compound	space group	case	functional	result
CeRbTeS	R3m	-	ML-r2SCAN+rVV10 shifted to the HSE06 gap	refractive index at 589 nm 2.3
UCuBa2O6	I4/mmm	-	ML-r2SCAN shifted to the HSE06 gap	direct absorption at 589 nm 0 per μm
VBiBaO5	P21/c	-	ML-r2SCAN	estimated least direct gap with spin-orbit coupling 3.4 eV
Au6Ru12Sn8In5La2	R-3m	-	ML-r2SCAN	daylight through a 10 nm film 25 %
Si8H20GaN3	P-1	-	ML-r2SCAN	r2SCAN gap without the coupling 4.1 eV
Sc15Hf2Ge9	R-3m	-	ML-r2SCAN+rVV10	states at Fermi level 0.6 per eV per atom
Cu2Tl4Gd3O12	Pm	-	ML-r2SCAN+U	daylight through a 10 nm film 75 %
BiRbGeS4	P21/c	(10-2) surface	ML-r2SCAN+rVV10	estimated gap at face 1.9 eV